Properties predicted by machine learning for real and hypothetical materials (not calculations).

Calculations on Ca2PtAg (P21/m) with ML-r2SCAN meta-GGA (remark: probably metallic, and in good metals electrons carry most of the heat) yield a minimum lattice thermal conductivity of 0.491 W m-1 K-1.

Calculations on tetragonal Mg2Sc3MnBi6 (#129) with ML-r2SCAN meta-GGA yield a resistivity × MFP, worst axis of 71 ×10⁻¹⁶ Ω m².